# Properties predicted by machine learning

single-layer SnS₂ in contact with Zr(0001) / ML-r2SCAN+rVV10 / unrelaxed work of separation W_sep 8.7 J/m²
Au1 Bi1 S2(101̄) in P2₁/m, No. 11, from the bulk band edges / ML-r2SCAN+rVV10 / E_vac − E_VBM 5.2 eV
Ge3 Ir3 Sr1 in I4/mmm, No. 139 / ML-r²SCAN / bulk modulus B 127 GPa
CoAl(110) on YB2(10−11) (aluminium diboride structure) / ML-r2SCAN+rVV10 (remark: this method failed a lab check) / work of interfacial separation per unit area 3.0 J/m²